compound & space group & case & functional & mean electron effective mass [m_e] \\
\hline
PbMg$_{39}$O$_{40}$ & C2/m & carriers: electrons & ML-HSE06 with spin-orbit coupling where it matters, over all directions & 0.66 \\
BaMnCuP$_{5}$O$_{16}$ & P3 & - & ML-r²SCAN & 19.2 \\
Ba3Sn2O5Se2 & I213 & - & ML-r2SCAN+rVV10, without spin-orbit coupling, over all directions & 0.29 \\
Ag$_{2}$HfAs$_{2}$O$_{6}$ & C2/m & - & ML-r²SCAN & 0.63 \\
RaNi$_{3}$(CO$_{3}$)$_{4}$ & R32 & - & ML-r2SCAN+U & 7.6 \\
CaSnVF$_{6}$ & P$\bar{3}$1c & - & ML-r2SCAN+U & 0.81 \\
Sr$_{2}$EuNbO$_{6}$ & P2$_{1}$ & - & ML-r²SCAN & 21.4 \\
Mg$_{2}$FeSb$_{3}$O$_{11}$ & P$\bar{1}$ & - & ML-r2SCAN+U & 1.33 \\
MgSb$_{2}$F$_{12}$ & P$\bar{1}$ & - & ML-r2SCAN+rVV10 & 0.80 \\
ZrRuO4 & Pca21 & - & ML-r2SCAN+U & 3.2 \\
Ge3Sb8TeS16 & P-3 & - & ML-r²SCAN & 0.59 \\
Th$_{3}$Mg$_{5}$Ti$_{2}$P$_{4}$N$_{6}$ & R$\bar{3}$m & - & ML-r2SCAN+rVV10 & 0.73 \\